Estimates for ideal, clean interfaces

crystal, theory, remark, result
orthorhombic Ta5B6(010)/CsCl-type PrHg(110) interface, ML-predicted r²SCAN+rVV10, -, separation work 2.96 J m-2
face-centered cubic Ag(111)/cubic Nb3Pt(110) interface, ML-predicted r²SCAN+rVV10, -, separation work 2.89 J m-2
chalcopyrite CaGeN2(110)/orthorhombic Ta3I7(001) interface, ML-predicted r²SCAN+rVV10, -, separation work 0.28 J m-2
α2-Ti3Al(0001)/hexagonal LaCu2(0001) interface, ML-predicted r²SCAN+rVV10, -, separation work 3.45 J m-2
interface between Pd(111) and Mn5Si3-type Ti5Si3(10−10), ML-predicted r²SCAN+rVV10, "this method has passed no lab check, and failed one on pairs that react", ideal work of separation (W_sep) 4.81 J m-2
fluorite-type HgF2(100)/tetragonal KN3(112) interface, ML-predicted r²SCAN+rVV10, -, separation work 0.74 J m-2
fcc Au(111)/CaCu5-type YCo5(10-10) interface, ML-predicted r²SCAN+rVV10, -, separation work 2.95 J m-2
α-GaGeTe(0001)/hexagonal LaSeF(0001) interface, ML-predicted r²SCAN+rVV10, -, separation work 0.41 J m-2
cubic NaBr(110)/tetragonal CuGaS2(101) interface, ML-predicted r²SCAN+rVV10, -, separation work 0.48 J m-2
cubic MgAu(111)/rhombohedral InSe(0001) interface, ML-predicted r²SCAN+rVV10, this method failed a lab check: work of separation, separation work 0.52 J m-2
tetragonal Sr2ZnN2(110)/orthorhombic CsO(011) interface, ML-predicted r²SCAN+rVV10, -, separation work 0.27 J m-2
Pm-3m NdCd(110) on Cmm2 V2MoO8(010), ML-predicted r²SCAN+rVV10, this method failed a lab check: work of separation, separation work 3.46 J m-2
P63/mmc Ta3AlC2(0001) on P6/mmm TaB2(10-11), ML-predicted r²SCAN+rVV10, -, separation work 4.97 J m-2
cubic Laves phase HfMo2(111)/bcc Mo(110) interface, ML-predicted r²SCAN+rVV10, -, separation work 5.82 J m-2
hexagonal V2AlC(0001)/α-Ga(001) interface, ML-predicted r²SCAN+rVV10, -, separation work 3.85 J m-2
cubic PbTe(100)/orthorhombic GeAsSe(001) interface, ML-predicted r²SCAN+rVV10, -, separation work 0.29 J m-2
tetragonal CuAu(110)/hexagonal YGa2(10-11) interface, ML-predicted r²SCAN+rVV10, -, separation work 2.69 J m-2
cubic ScF3(110)/tetragonal RuIn3(101) interface, ML-predicted r²SCAN+rVV10, -, separation work 0.46 J m-2
Pm-3m RbAu(100) on Fm-3m CsF(100), ML-predicted r²SCAN+rVV10, -, separation work 0.31 J m-2
Pm-3m CuAu3(111) on Pm-3m TmIn3(111), ML-predicted r²SCAN+rVV10, -, separation work 2.18 J m-2
I-42d AgGaSe2(101) on Pnnm RuSb2(010), ML-predicted r²SCAN+rVV10, -, separation work 0.72 J m-2
CrB-type NiB(110)/tetragonal MoSi2(101) interface, ML-predicted r²SCAN+rVV10, -, separation work 3.34 J m-2
hexagonal TaS2(0001)/tetragonal SrTiN2(001) interface, ML-predicted r²SCAN+rVV10, this method failed a lab check: work of separation, separation work 1.09 J m-2
antiperovskite Ti3InN(110)/monoclinic TaAs2(20-1) interface, ML-predicted r²SCAN+rVV10, -, separation work 3.62 J m-2
cubic SnF3(111)/tetragonal Cu2ZnSiTe4(103) interface, ML-predicted r²SCAN+rVV10, -, separation work 0.44 J m-2
cubic Nb3Ge(100)/hexagonal Ru7B3(10-10) interface, ML-predicted r²SCAN+rVV10, -, separation work 5.29 J m-2
orthorhombic Zr3AlN(010)/bcc Mo(100) interface, ML-predicted r²SCAN+rVV10, -, separation work 4.58 J m-2
orthorhombic CuTe(001)/rhombohedral SrCN2(11-20) interface, ML-predicted r²SCAN+rVV10, this method failed a lab check: work of separation, separation work 0.33 J m-2
orthorhombic Y3Ge5(010)/orthorhombic AlO2H(100) interface, ML-predicted r²SCAN+rVV10, this method failed a lab check: work of separation, separation work 0.54 J m-2
orthorhombic Si2N2O(110)/cubic Ar(110) interface, ML-predicted r²SCAN+rVV10, -, separation work 0.13 J m-2
γ-AgI(110)/cubic Ca3SnO(110) interface, ML-predicted r²SCAN+rVV10, -, separation work 1.48 J m-2
cubic Ge(111)/tetragonal Th2N2Te(101) interface, ML-predicted r²SCAN+rVV10, -, separation work 1.16 J m-2